Surrogate-model predictions

Task: estimate the ML-r²SCAN+rVV10 result for SrO(100) [Fm3̄m] covered by CdSe(110) [F4̄3m].
Answer: work of separation 0.5 J/m²

Q: What does ML-r²SCAN+rVV10 give for LiCl(100) [Fm3̄m] covered by TiAl₃(101) [I4/mmm] (remark: this method failed a lab check: work of separation)?
A: The work of separation is 0.4 J/m².

Task: estimate the ML-r²SCAN+rVV10 result for Pm-3m ScPd3(111) on Cmcm Fe3Al2Si4(010).
Answer: work of separation 3.4 J/m²

Q: What does ML-r²SCAN+rVV10 give for Im-3m Mo(100) on Pm-3m TiRu(110)?
A: The work of separation is 4.8 J/m².